Estimates, from a fitted model

# ML-estimated electronic dielectric constant; ML-estimated bulk modulus B [GPa]; ML-estimated volume per atom [Å³]; ML-estimated Debye θ [kelvin]
ClF5 | 2.3 8.1 14.99 184
Fe1 S7 Sb4 | 11 35.0 22.6 236
Li1 Nb1 O5 Si1 | 3.7 93 11.57 566
Cu1 F7 Rb1 Sr2 | 2.1 55 15.75 320
Al1 H8 K1 N4 | 2.5 24.7 10.06 417
Na1 O5 Sn1 Ta1 | 3.7 113 13.02 422
Cd$_{0.98}$Zn$_{0.02}$As$_{2}$ | 11 44.5 25.0 214
La2 O4 Y1 | 4.2 124 16.18 381
Be2 F11 Li5 Ni1 | 1.8 54 10.07 518
Ag1 Cs2 Sb1 | 6.4 14.2 41.0 110
Te0.9Mo0.1O2 | 5.2 49.1 14.58 260
Er1 H3 [Pnma] | 6.9 88 9.23 423
Ag3 Bi2 F9 | 3.0 55 14.66 208
Te3 Y2 | 9 39.1 33.5 207
Dy2 O7 Zr2 | 4.2 169 13.15 517
HgCr1.7Fe0.3S4 | 9 90 19.21 251